Predictions of a model fitted to DFT for possibly hypothetical materials (not calculations):

AgNi₂TeO₆ [P1] by ML-DD-RSH-CAM -> predicted band gap 2.07 eV
interface of In₀.₇₅Al₀.₂₅As₀.₇₅Sb₀.₂₅ with In₀.₃₇₅Al₀.₆₂₅As₀.₇₅Sb₀.₂₅ on a (110) GaSb substrate by ML-HSE06+SOC (remark: this method failed a lab check) -> electron barrier from the first layer into the second 0.31 eV
lithium strontium lanthanum oxide (Li₄Sr₃La₅O₁₂) [Immm], neutral O vacancy (VO), O-rich growth conditions by ML-r²SCAN -> defect formation energy 6.46 eV
barium aluminum antimonide (Ba₂AlSb₂) [C2/m] by ML-r²SCAN -> energy of formation -0.94 eV per atom
amorphous Ge37As16Se47 by ML-r²SCAN (remark: a learned potential made the glass) -> static dielectric constant 14.6
intermetallic Be₆ZnGa₄Ir₇ [P4/mbm] by ML-r²SCAN -> bulk modulus 216 GPa
In₂H₁₀WCS₄N [P2₁/c] by ML-r2SCAN+rVV10 -> predicted band gap 1.72 eV
Ta solute in W at 900 K by ML-r²SCAN -> free energy of segregation to grain boundaries -0.19 eV
NiPdTe4 [P2/m] by ML-r2SCAN+rVV10 -> bulk modulus 58 GPa
intermetallic Mg₂RuZn [Imm2], (103) face by ML-RPBE -> adsorption energy of CO by RPBE -1.92 eV
titanium manganese ruthenium arsenide (TiMn₇Ru₈As₈) [F4̄3m] by ML-r²SCAN -> predicted band gap 0.00 eV
NbIN₅ [Pm] by ML-HSE -> predicted band gap 0.95 eV
Sb(0001) deposited on TiC(110) by ML-r2SCAN+rVV10 (remark: this method failed a lab check) -> work of separation 1.95 J/m²
Mg₂CdTeSe₂ [Cc] by ML-r2SCAN+rVV10 -> hole mass 1.02 m_e
C₉H₉ClN₄O [P1̄] by ML-r²SCAN (remark: without LO-TO splitting) -> top optical phonon 3169 cm⁻¹
VSb₂ deposited on O-terminated diamond(001) by ML-r2SCAN with HSE06 band edges (remark: this method failed a lab check) -> electron barrier 3.02 eV
intermetallic Ir₅Pt₂ [R3̄m], (0001) face by ML-RPBE -> adsorption energy of H by RPBE -0.19 eV
Ga₃O₃N [Pm] by ML-r²SCAN -> bulk modulus 166 GPa
SeBe₂SbS₄ [Pmn2₁], (105) face by ML-r2SCAN+rVV10 -> surface energy 0.35 J/m²
Fm-3m Pt(110) on I-42d MgSiAs2(101) by ML-r2SCAN+rVV10 with HSE06 band edges (remark: this method failed a lab check) -> electron barrier 1.02 eV
CdBe3S4 [R3m], Ni on Cd's site by ML-HSE (remark: further charges may be stable) -> transition level above valence band (+1/0) 0.11 eV
interface of Ga₀.₃₇₅In₀.₆₂₅P with Al₀.₆₂₅Ga₀.₃₇₅As₀.₈₇₅Sb₀.₁₂₅ on a (001) GaAs substrate by ML-HSE06+SOC (remark: this method failed a lab check) -> electron barrier from the first layer into the second 0.25 eV
In0.6875Al0.3125P0.6875Sb0.3125/CdS0.6875Te0.3125 on In0.9375Ga0.0625P(001) by ML-HSE06+SOC (remark: this method failed a lab check) -> electron barrier from the first layer into the second -0.60 eV
YLu₂SbO₇ [P1̄] by ML-r²SCAN -> mean lattice thermal conductivity with one isotope of each element at 300 K by the Boltzmann equation in r2SCAN 2.47 W/(m K)